These calculated values have been blurred a little, so none is exact

Compound & Space group & Case & Functional & Remark & Result \\
\hline
β-Ga2O3 & - & Fe_Ga substitution paired with a H_i interstitial & approximate HSE06 & - & pair binding energy at total charge 0 1.13 eV \\
HfZrO4 & Pc & Sr_Hf-Ti_Hf complex, an ordered alloy & approximate HSE06 & the host may rearrange around Sr_Hf–Ti_Hf(+1); a lower state of Sr_Hf–Ti_Hf(+1) may be missing; the host may rearrange around Sr_Hf(+1) & stabilization energy of the pair in Sr_Hf(+1) + Ti_Hf(0) → Sr_Hf–Ti_Hf(+1) 0.56 eV \\